{"compound": "Sc3MgRu2", "space_group": "P4/mmm, #123", "system": "(102) surface", "method": "ML-r2SCAN meta-GGA", "mean in-plane tensile surface stress [N/m]": 1.08}
{"compound": "Ag2MgI4", "space_group": "I-4, #82", "system": "(001) surface", "method": "ML-r2SCAN+rVV10", "mean in-plane tensile surface stress [N/m]": 0.04}